ML-r2SCAN+U+rVV10 gives Co5Ta2Te2O14 (space group P-1, no. 2) an estimated direct gap Eg^dir of 2.5 eV.